{"compound": "CuIn5Se4S4", "space_group": "F-43m, No. 216", "system": "Co-for-Se substitution (CoSe)", "method": "ML-r2SCAN+rVV10 with HSE06 band edges", "remark": "further charges may be stable", "acceptor ionization energy (−1/0) [eV]": 0.88}
{"compound": "Li2HfN2", "space_group": "P-3m1", "method": "ML-r2SCAN", "low-frequency dielectric constant": 33.0}
{"compound": "amorphous SiO2/HfO2 with an oxide layer of Pt, at 10.9×10¹⁴ cations/cm²", "method": "ML-r2SCAN", "remark": "a learned potential made the glass; this method failed a lab check; the HfO2 is largely crystalline", "shift in threshold voltage [V]": -0.382}
{"compound": "V6Al2Sn", "space_group": "C2/m, No. 12", "method": "ML-PBEsol", "B0 [GPa]": 160}
{"compound": "amorphous Si-Zr-W-O (cation ratio Si:Zr:W = 51:41:8)", "method": "ML-r2SCAN with HSE06's shift", "remark": "a learned potential made the glass; this method failed a lab check", "predicted Eg (Tauc) [eV]": 4.90}
{"compound": "interface between Pd(111) and antifluorite-structured Li2O(111)", "method": "ML-r2SCAN+rVV10", "remark": "this method failed a lab check", "W_sep [J m⁻²]": 0.83}
{"compound": "amorphous Ta-Ti-Sc-O (cation ratio Ta:Ti:Sc = 61:29:10)", "method": "ML-r2SCAN+rVV10", "remark": "a learned potential made the glass", "Young modulus [GPa]": 100}
{"compound": "Mn2Ta2O7", "space_group": "C2/m, No. 12", "system": "Ti-for-Ta substitution (TiTa), at the defect's most favorable μ limit", "method": "ML-r2SCAN with HSE06 band edges", "remark": "further charges may be stable", "ΔHf (EF = E_VBM + Eg/2) [eV]": -0.12}